Al4LaNiPt2 [No. 166] was studied in ML-r2SCAN meta-GGA, where its cohesive energy equals 5.2 eV/atom. Within ML-r²SCAN+rVV10, PSnTe4 [No. 147] is found to have a cohesive energy of 2.8 eV/atom. BiBr3Te [No. 136] was studied in ML-r²SCAN+rVV10, where its cohesive energy equals 2.4 eV/atom. Within ML-r2SCAN meta-GGA, As2BaCrPt2RhZn [No. 119] is found to have a cohesive energy of 4.3 eV/atom. Within ML-r2SCAN meta-GGA, Cu6GePdS8 [No. 216] is found to have a cohesive energy of 3.8 eV/atom. Ga3Bi(BO3)4 [R3] was studied in ML-r2SCAN meta-GGA, where its cohesive energy equals 5.7 eV/atom. Within ML-r2SCAN meta-GGA, Sc2HfZr4TiN8 [I4/mmm] is found to have a cohesive energy of 7.0 eV/atom. Within ML-r²SCAN+rVV10, Ba2K6SrTe6 [No. 164] is found to have a cohesive energy of 3.4 eV/atom. Sn2Al2Si [P-3m1] was studied in ML-r2SCAN meta-GGA, where its cohesive energy equals 3.5 eV/atom. Within ML-r²SCAN+rVV10, CuGa4SbSe8 [No. 111] is found to have a cohesive energy of 3.4 eV/atom. PPd6Tl2 [No. 225] was studied in ML-r2SCAN meta-GGA, where its cohesive energy equals 3.9 eV/atom. Within ML-r2SCAN meta-GGA, Ga2Hg8S7 [No. 17] is found to have a cohesive energy of 2.1 eV/atom. Be3Na4Se5 [No. 62] was studied in ML-r2SCAN meta-GGA, where its cohesive energy equals 3.5 eV/atom. Ba3AcInS6 [R-3c] was studied in ML-r²SCAN+rVV10, where its cohesive energy equals 5.0 eV/atom. Ge8Sb8S3O [R3m] was studied in ML-r²SCAN+rVV10, where its cohesive energy equals 3.4 eV/atom. Within ML-r²SCAN+rVV10, Si5H12C5NO2F [No. 2] is found to have a cohesive energy of 4.7 eV/atom. CuPdTaZr [No. 2] was studied in ML-r2SCAN meta-GGA, where its cohesive energy equals 5.7 eV/atom. ordered Mg0.75Zn0.25Rh [No. 166] was studied in ML-r2SCAN meta-GGA, where its cohesive energy equals 4.0 eV/atom. Within ML-r2SCAN meta-GGA, Au12Mn [No. 139] is found to have a cohesive energy of 3.5 eV/atom. Ir2MgO6 [No. 136] was studied in ML-r2SCAN meta-GGA, where its cohesive energy equals 5.0 eV/atom. Within ML-r2SCAN meta-GGA, Cu3SnY2 [No. 194] is found to have a cohesive energy of 4.3 eV/atom. Within ML-r2SCAN meta-GGA, Ag2CuInZn [No. 193] is found to have a cohesive energy of 2.7 eV/atom. Co2Pd3Pt9Y6 [No. 225] was studied in ML-r2SCAN meta-GGA, where its cohesive energy equals 5.9 eV/atom. ordered ZrIn0.5Ga0.5Ir [No. 136] was studied in ML-r2SCAN meta-GGA, where its cohesive energy equals 5.9 eV/atom.